Estimated by a model fitted to DFT

Task: estimate the ML-estimated HSE06 hybrid DFT result for phosphorus-site nitrogen complexed with nickel at an interstitial site in gallium phosphide (GaP) (remark: shallow levels aren't counted).
Answer: E(0/+) - E_VBM 0.43 eV

Q: What does ML-estimated HSE06 hybrid DFT give for F on O's site next to P on Hf's site in monoclinic HfO2 (P21/c) (remark: shallow levels aren't counted)?
A: The E(4-/2-) - E_VBM is 5.36 eV.

Task: estimate the estimated HSE06 hybrid DFT result for In on Ga's site next to W on Ga's site in β-Ga2O3 (C2/m).
Answer: binding energy E_b for neutral pair from neutral constituents (energy released on pairing) -0.01 eV

Task: estimate the estimated HSE06 hybrid DFT result for zirconium-site aluminum complexed with a zirconium-site vacancy in monoclinic zirconium dioxide (P21/c, #14) (remark: shallow levels aren't counted).
Answer: E(3-/-) - E_VBM 2.06 eV

Q: What does ML-HSE06 hybrid DFT give for arsenic at a substitutional site complexed with lithium at an interstitial site in silicon (Si)?
A: The binding energy E_b for As_{Si} (q = +1) + Li_{i} (q = +1) ⇌ (As_{Si}-Li_{i}) (q = +2) (energy released on pairing) is -0.47 eV.

Task: estimate the ML-estimated HSE06 hybrid DFT result for migration of the Sr_{Y}–V_{Y} pair in rhombohedral yttrium oxyfluoride (R-3m, #166) (4- charge state).
Answer: migration barrier 2.87 eV

Q: What does ML-estimated HSE06 hybrid DFT give for oxygen-site silicon complexed with nitrogen at an interstitial site in rutile titanium dioxide (P42/mnm, #136) (remark: shallow levels aren't counted)?
A: The E(7+/8+) - E_VBM is 0.76 eV.

Q: What does ML-HSE06 hybrid DFT give for indium-site gallium complexed with indium-site yttrium in c-indium(III) oxide?
A: The binding energy E_b for Ga_{In} (q = 0) + Y_{In} (q = 0) ⇌ (Ga_{In}-Y_{In}) (q = 0) (energy released on pairing) is 0.04 eV.